Approximate values from a learned model for possibly hypothetical materials:

- cubic InAs(110) covered by orthorhombic BaAg2(011): ML-r2SCAN+rVV10 (remark: this method failed a lab check) work of separation per unit area 1.09 J m⁻²
- GaTaWO7 (P21, #4): ML-r2SCAN+rVV10 ΔHf -2.55 eV atom⁻¹
- WMoSe4 (P-6m2, #187), Nb at the Mo position: ML-DFT-HSE06 (remark: further charges may be stable) acceptor ionization energy (0/-) 0.10 eV
- SeH4HCO2 (Pc, #7): ML-r2SCAN+rVV10 valence-band hole effective mass 2.80 mₑ
- TaC/ZnSe(110) metal-semiconductor junction: ML-DFT-r2SCAN energy per unit interface area 1.03 J m⁻²
- cadmium selenide (F-43m, #216), Cu in an interstitial position: an ML model of the study of a defect (r2SCAN, against HSE06's band edges) (remark: further charges may be stable) ΔEf of the defect at midgap under optimal growth conditions for its formation 0.53 eV
- SrPSe (Pnna, #52): ML-r2SCAN+rVV10 static relative permittivity 10.5
- Ge5OSe4 (P21/c, #14): ML-DFT-r2SCAN static relative permittivity 22.4
- (001)-oriented C5H8N6OS2 surface (P-1, #2): ML-DFT-r2SCAN adsorption energy of CO calculated with the r²SCAN functional -0.18 eV
- (10-1)-oriented TlMg4In7S16 surface (P2/m, #10): ML-DFT-r2SCAN E_vac − E_VBM 6.23 eV
- Ba2IrB (R3m, #160): ML-r2SCAN+rVV10 K0 28.3 GPa
- Rh5Ga6 (C2/m, #12): ML-DFT-r2SCAN bulk resistivity at room temperature 24.4 μΩ cm
- Al2Se3 (Pnma), Be on Al's site: an ML model of the study of a defect (r2SCAN, against HSE06's band edges) (remark: further charges may be stable) ΔEf of the defect at midgap under optimal growth conditions for its formation 0.03 eV
- WRh3/GaN(000-1) metal-semiconductor junction: ML-r2SCAN with HSE06 band edges (remark: this method failed a lab check) electron Schottky barrier 1.45 eV
- BiSc0.25Al0.75O3/CaGe0.25Sn0.75O3 heterojunction, pseudomorphic on CaTiO3(001): an ML model of a dielectric-dependent hybrid + spin-orbit coupling (remark: this method failed a lab check) ΔEv (BiAl0.75Sc0.25O3 relative to CaSn0.75Ge0.25O3) 1.66 eV
- HfMgON glass (34.1 at.% Hf, 5.1 at.% Mg, 35.9 at.% O and 24.9 at.% N): ML-r2SCAN+rVV10 (remark: a learned potential made the glass) formation energy relative to the pure elements -2.80 eV atom⁻¹